A fitted model's guesses for known or invented materials (not first-principles results).

Calculations on CdZnTe2(001) covered by MoRh3 with ML-r2SCAN with HSE06 band edges (remark: this method failed a lab check) yield an electron barrier height of 0.97 eV.
With ML-r2SCAN with HSE06 band edges, we obtain for InGaP2(001) covered by MgIr2 (remark: this method failed a lab check) an electron barrier height of 0.72 eV.